Predictions of a model fitted to DFT for materials that may not exist (not calculations)

amorphous ZrNbAlOxNy (Zr:Nb:Al = 56:22:22, O:N = 56:44); ML-r2SCAN+rVV10 (remark: a learned potential made the glass); Young's modulus 150 GPa
C2/c Li3TaO4(001) on R-3m NaTlO2(10-14); ML-r2SCAN+rVV10 (remark: this method failed a lab check); work of separation W_sep 1.24 J/m²